| Crystal | Theory | Specific interface energy γi [J m-2] |
|---|---|---|
| LaZn5 on AlGaAs2(110) | ML-r2SCAN meta-GGA | 0.27 |